Estimated by a model fitted to DFT

With ML-estimated r2SCAN+rVV10, we obtain for P63mc InN(0001)A on Pnma BaH2(001) a work of separation per unit area of 1.3 J/m².
With ML-estimated r2SCAN+rVV10, we obtain for ZrIr3(111) (Pm-3m)/LaBi(100) (Fm-3m) a work of separation per unit area of 2.42 J/m².
With ML-estimated r2SCAN+rVV10, we obtain for Ta2Si(112) (I4/mcm)/ZrIr3(111) (Pm-3m) a work of separation per unit area of 5 J/m².
Calculations on P63/mmc Ta4AlC3(0001) on F-43m ZnSe(111)A with ML-estimated r2SCAN+rVV10 (remark: this method failed a lab check: work of separation) yield a work of separation per unit area of 2.11 J/m².
Calculations on I4/mmm Gd2BiO2(001) on P63/mmc ZrNi3(10-10) with ML-estimated r2SCAN+rVV10 yield a work of separation per unit area of 2.88 J/m².
With ML-estimated r2SCAN+rVV10, we obtain for a Ni(001) coating on calcium hexaboride-structured YB6(111) (remark: this method has passed no lab check, and failed one on pairs that react) an interface separation energy of 3.46 J/m².
Calculations on Ir3Si(110) (I4/mcm)/YPd3(110) (Pm-3m) with ML-estimated r2SCAN+rVV10 yield a work of separation per unit area of 4.03 J/m².
With ML-estimated r2SCAN+rVV10, we obtain for Gd2BiO2(101) (I4/mmm)/ScPd3(100) (Pm-3m) a work of separation per unit area of 1.92 J/m².
Calculations on P-3m1 Sc2C(0001) on P63/mmc WS2(0001) with ML-estimated r2SCAN+rVV10 (remark: this method failed a lab check: work of separation) yield a work of separation per unit area of 2.6 J/m².
With ML-estimated r2SCAN+rVV10, we obtain for a CuAu(101) coating on HfO2(001) (tetragonal zirconia type) (remark: this method failed a lab check: a work of adhesion's change between two substrates) an interface separation energy of 0.85 J/m².
Calculations on P-6m2 NbN(10-10) on P63/mmc Ru(10-11) with ML-estimated r2SCAN+rVV10 yield a work of separation per unit area of 3.13 J/m².
With ML-estimated r2SCAN+rVV10, we obtain for PtGe2(110) (Pnnm)/LaOF(101) (P4/nmm) (remark: this method failed a lab check: work of separation) a work of separation per unit area of 0.79 J/m².